crystal	space group	functional	total (electronic + ionic) dielectric constant
La3Nb2Cr5S6O11	R3	ML-r2SCAN and HSE06	19.5
Cd3Ga2S6	P6_3/m	ML-DFT (r2SCAN)	8.8
La6Ag2SnSO14	Cmcm	ML-r2SCANh	18.5
NaGdCl4	P-1	ML-r2SCAN+rVV10 and HSE06	7.7